Estimates, from a fitted model

For each compound: ML-estimated bandgap [eV]; ML-estimated volume per atom [Å³]; ML-estimated total thermal conductivity [W m⁻¹ K⁻¹]; ML-estimated Debye temperature θ_D [K]
Cu0.5GePb1.4Ba0.35S4 = 1.7 24 0.482 216
FeZnSe0.75Mo2.25O8 = 1.7 14.9 1.97 336
TaAlTe8Cu6 = 1.2 26 2.50 200
Sr2P2(SeO5)3 = 5.1 13.7 1.65 353
La2SnNiO6 = 3.1 12.8 3.03 429
La2InKSe5 = 2.1 29 0.86 201
DyH3 = 2.6 9.6 6.5 428
Si3O4 (P4_2/mbc, tetragonal) = 3.6 12.5 8.3 595
C0.9Si0.1 = 4.4 6.6 484 1760
EuAgSCl = 2.0 24 1.03 200
AgScGeTe4 = 0.38 29 0.75 164
Sc2GeS4 = 1.8 21 1.87 360
Rb2MgI4 (P2_1/m, monoclinic) = 4.7 44 0.55 112
La4Zr2.1Ti0.9O12 = 4.1 13.6 1.85 467
SiSe1.94S0.06 = 1.9 28 3.39 155
Nb2CuAg3Se12 = 1.1 24 0.84 195